| Crystal | Symmetry | System | Method | Frequency ω at which the normalized cumulative κ_L reaches 50% [1/cm] |
|---|---|---|---|---|
| Ca2NiTe4O10F2 | P-1, triclinic | temperature: 300 K | ML-r2SCAN+U | 41 |
| Cs2PuF6 | P-3m1, trigonal | temperature: 300 K | ML-r2SCAN+U | 35 |
| KMgZnF6 | C2/c, monoclinic | temperature: 300 K | ML-r2SCAN meta-GGA | 48 |
| Yb3Tl3In2Te6S2 | Pm | at 300 K | ML-r2SCAN meta-GGA | 25 |